Machine-learning estimates, not calculations

compound, theory, remark, W_sep [J/m²]
Hf2S(10-12) [P6_3/mmc] with a VTc(100) [Pm-3m] overlayer, estimated r2SCAN+rVV10, -, 4.27
Sc(0001) on ZrSiO4(101) (zircon structure), estimated r2SCAN+rVV10, this method failed a lab check: a work of adhesion's change between two substrates, 2.16
BaTiO3(100) [Amm2] with a LaCuO3(01-12) [R-3c] overlayer, estimated r2SCAN+rVV10, this method failed a lab check: work of separation, 3.2
ZrS(001) [P4/nmm] with a Ti2InN(0001) [P6_3/mmc] overlayer, estimated r2SCAN+rVV10, -, 2.98